{"formula": "TaTlOCl4", "sg": "No. 12", "xc": "ML-r2SCAN + SOC", "conduction-electron spin splitting [meV]": 0.0}
{"formula": "ScEr3I4O4", "sg": "No. 129", "xc": "ML-r2SCAN + SOC", "conduction-electron spin splitting [meV]": 0.0}
{"formula": "C8H15BrO6", "sg": "No. 1", "xc": "ML-r2SCAN + SOC", "conduction-electron spin splitting [meV]": 0.0}
{"formula": "Y4N2S3", "sg": "Pnnm", "xc": "ML-r2SCAN + SOC", "conduction-electron spin splitting [meV]": 0.0}
{"formula": "AuTlSe2", "sg": "No. 127", "xc": "ML-r2SCAN + SOC", "conduction-electron spin splitting [meV]": 0.0}
{"formula": "MgZn5O6", "sg": "Cmc21", "xc": "ML-r2SCAN + SOC", "conduction-electron spin splitting [meV]": 0.0}
{"formula": "YSeO4F", "sg": "No. 12", "xc": "ML-r2SCAN + SOC", "conduction-electron spin splitting [meV]": 0.0}
{"formula": "C18H14ClPO4", "sg": "No. 2", "xc": "ML-r2SCAN + SOC", "conduction-electron spin splitting [meV]": 0.0}